Surrogate-model predictions

WSi2(001) [I4/mmm] on a ZnSe(110) [F-43m] substrate was studied in estimated r2SCAN+rVV10 (remark: this method failed a lab check: work of separation), where its interfacial work of separation equals 0.95 J m⁻².

NiSi(001) [Pnma] on a Ho(10-10) [P6_3/mmc] substrate was studied in estimated r2SCAN+rVV10, where its interfacial work of separation equals 3.67 J m⁻².

FeSe2(010) [Pnnm] on a SiC(100) [F-43m] substrate was studied in estimated r2SCAN+rVV10, where its interfacial work of separation equals 2.47 J m⁻².

Within estimated r2SCAN+rVV10, K2O(111) [Fm-3m] on a RbErS2(0001) [R-3m] substrate is found to have an interfacial work of separation of 0.65 J m⁻².

Within estimated r2SCAN+rVV10, ZrB12(100) [Fm-3m] on a BN(110) [F-43m] substrate (remark: this method failed a lab check: work of separation) is found to have an interfacial work of separation of 1.83 J m⁻².

Within estimated r2SCAN+rVV10, P4/mbm Mo3B2(201) on Pa-3 PdAs2(110) is found to have an interfacial work of separation of 2.95 J m⁻².

Within estimated r2SCAN+rVV10, I4/m CsAgO(110) on Fdd2 Ba3P4(010) is found to have an interfacial work of separation of 0.82 J m⁻².

Fm-3m Ca(111) on P6/mmm SrAg5(0001) was studied in estimated r2SCAN+rVV10, where its interfacial work of separation equals 1.78 J m⁻².

Within estimated r2SCAN+rVV10, Fm-3m PaN(100) on P21/c HfO2(10-1) (remark: this method failed a lab check: work of separation) is found to have an interfacial work of separation of 2.29 J m⁻².

NbSi2(10-10) [P6_222] on a Zr2InN(10-10) [P6_3/mmc] substrate was studied in estimated r2SCAN+rVV10, where its interfacial work of separation equals 2.87 J m⁻².

Au(111) [Fm-3m] on a K2Se3(110) [Cmc2_1] substrate was studied in estimated r2SCAN+rVV10 (remark: this method failed a lab check: work of separation), where its interfacial work of separation equals 0.68 J m⁻².

Within estimated r2SCAN+rVV10, YPt3(111) [Pm-3m] on a Rb2Se(111) [Fm-3m] substrate (remark: this method failed a lab check: work of separation) is found to have an interfacial work of separation of 0.98 J m⁻².

TmN(100) [Fm-3m] on an AgInSe2(110) [I-42d] substrate was studied in estimated r2SCAN+rVV10, where its interfacial work of separation equals 0.61 J m⁻².

Rb2O(110) [Fm-3m] on a BaTiO3(110) [P4mm] substrate was studied in estimated r2SCAN+rVV10, where its interfacial work of separation equals 0.81 J m⁻².

FeCo(110) [Pm-3m] on a SrNbO3(100) [Pnma] substrate was studied in estimated r2SCAN+rVV10, where its interfacial work of separation equals 2.92 J m⁻².

BaPd(010) [Cmcm] on a TiH2(101) [I4/mmm] substrate was studied in estimated r2SCAN+rVV10, where its interfacial work of separation equals 0.91 J m⁻².

a Sc(0001) coating on W2C(101) (ζ-Fe2N type) was studied in estimated r2SCAN+rVV10 (remark: this method has passed no lab check, and failed one on pairs that react), where its interfacial work of separation equals 4.4 J m⁻².

Within estimated r2SCAN+rVV10, SrZnO2(001) [Pnma] on a HfSiO4(100) [I4_1/amd] substrate is found to have an interfacial work of separation of 2.38 J m⁻².

Ni(001) on NiSi2(111) (fluorite structure) was studied in estimated r2SCAN+rVV10 (remark: this method has passed no lab check, and failed one on pairs that react), where its interfacial work of separation equals 4.11 J m⁻².

AgScO2(01-12) [R-3m] on a BaTe(100) [Fm-3m] substrate was studied in estimated r2SCAN+rVV10, where its interfacial work of separation equals 0.65 J m⁻².

Mo3Ga(100) [Pm-3n] on a LiB3O5(100) [Pna2_1] substrate was studied in estimated r2SCAN+rVV10 (remark: this method failed a lab check: work of separation), where its interfacial work of separation equals 1.18 J m⁻².

Within estimated r2SCAN+rVV10, Li(110) on VSi2(11−21) (C40 structure) (remark: this method has passed no lab check, and failed one on pairs that react) is found to have an interfacial work of separation of 1.68 J m⁻².

Within estimated r2SCAN+rVV10, F-43m InAs(100) on Pnma MoO3(100) is found to have an interfacial work of separation of 0.39 J m⁻².

Within estimated r2SCAN+rVV10, SrNbO3(010) [Pnma] on a NdCd(110) [Pm-3m] substrate is found to have an interfacial work of separation of 2.05 J m⁻².

Pnma SrHfO3(010) on Im-3 IrP3(100) was studied in estimated r2SCAN+rVV10, where its interfacial work of separation equals 1.32 J m⁻².

Within estimated r2SCAN+rVV10, Sc2C(01-11) [P-3m1] on a LaSb(100) [Fm-3m] substrate is found to have an interfacial work of separation of 1.4 J m⁻².

Ba2Nb5O9(001) [P4/mmm] on a Cu2CdSnTe4(001) [I-42m] substrate was studied in estimated r2SCAN+rVV10 (remark: this method failed a lab check: work of separation), where its interfacial work of separation equals 0.98 J m⁻².

Within estimated r2SCAN+rVV10, MoGe2(001) [Pnma] on a Zr2Ni(101) [I4/mcm] substrate is found to have an interfacial work of separation of 3.96 J m⁻².

CoSn(0001) [P6/mmm] on a LuMg(100) [Pm-3m] substrate was studied in estimated r2SCAN+rVV10, where its interfacial work of separation equals 3.54 J m⁻².

Within estimated r2SCAN+rVV10, a Ta(110) coating on PtSi(011) (MnP type) (remark: this method has passed no lab check, and failed one on pairs that react) is found to have an interfacial work of separation of 3.8 J m⁻².

Pnma NiSi(011) on P21/m V2O5(001) was studied in estimated r2SCAN+rVV10 (remark: this method failed a lab check: work of separation), where its interfacial work of separation equals 1.4 J m⁻².

Ti3Al(0001) [P6_3/mmc] on a Si2N2O(100) [Cmc2_1] substrate was studied in estimated r2SCAN+rVV10 (remark: this method failed a lab check: work of separation), where its interfacial work of separation equals 3.8 J m⁻².